1. GdTaSb3MoO11 (010) (P-1), from the bulk band edges: ML-HSE06 hybrid DFT valence band maximum below the vacuum level 5.66 eV
2. La2GeTe4 (Cmcm): ML-HSE06 hybrid DFT estimated electronic band gap 0.83 eV
3. CdGeAs2 (I-42d): ML-GW (G₀W₀@HSE06) estimated electronic band gap 0.56 eV
4. K3P2 (R-3m): ML-r2SCAN+rVV10 estimated electronic band gap 0.00 eV
5. interface between iridium(001) and Ti-terminated calcium titanate (010): ML-r2SCAN+rVV10 with HSE06 band edges Schottky barrier height for electrons 0.92 eV
6. Ac3TaO7 (101) (Cmcm), from the bulk band edges: ML-r2SCAN meta-GGA valence band maximum below the vacuum level 5.70 eV
7. CsTlV2O6 (C2/c), missing O atom, at the allowed chemical potentials that minimize its formation energy: ML-r2SCAN with HSE06 band edges (remark: further charges may be stable) formation energy with the Fermi level at midgap 0.77 eV
8. La7Al28BN36 (Pmmm): ML-r2SCAN meta-GGA clamped-ion permittivity ε_∞ computed with the r2SCAN functional 5.28